Estimated by a model fitted to DFT

Si-I, nearest-neighbor pair of Pd in place of one Si atom and Au substituting for Si by ML-estimated HSE06 => charge-conserving binding energy for Au_Si(-1) + Pd_Si(-1) → Au_Si–Pd_Si(-2) 1.37 eV
α-Al2O3, complex of a K atom occupying an Al site and Ta in place of one Al atom by estimated HSE06 => association energy for K_Al(-1) + Ta_Al(+2) → K_Al–Ta_Al(+1) 1.46 eV
monoclinic HfO2, nearest-neighbor pair of a N_i interstitial and a Si atom occupying an O site by surrogate HSE06 (remark: shallow levels aren't counted) => location of ε(+3/+1) above the valence band edge 2.78 eV
4H-SiC, Sr-on-C substitution complexed with a vanadium-on-Si substitution by ML-predicted HSE06 => pair binding energy (neutral defects, energy cost of separating the pair) 1.84 eV